# ML estimates for known or invented materials

Formula & Symmetry & System & Theory & ΔE$_f$ [eV] \\
\hline
AgZn$_6$Al$_{17}$O$_{32}$ & P-42m & neutral O vacancy, in the oxygen-rich limit & ML-DFT-r2SCAN & 4.7 \\
Sr$_3$Co & Pnma & neutral Sr vacancy, in the strontium-rich limit & ML-DFT-r2SCAN & 1.1 \\
Si$_3$Sn$_3$Ge$_2$P$_2$Se$_{10}$ & I4/mmm & neutral Se vacancy, in the selenium-rich limit & ML-r2SCAN+rVV10 & 1.6 \\
LuFeO$_3$ & C2/m & neutral O vacancy, in the oxygen-rich limit & ML-DFT-r2SCAN & 4.3 \\